ML-r²SCAN + SOC gives Au1 P1 S3 Sc1 (space group #62) a r2SCAN gap with the coupling of 0.68 eV.
ML-r²SCAN + SOC gives Al1 Ge1 Nd1 O6 Sr1 (space group #1) (remark: 4f levels left out) a r2SCAN gap with the coupling of 4.50 eV.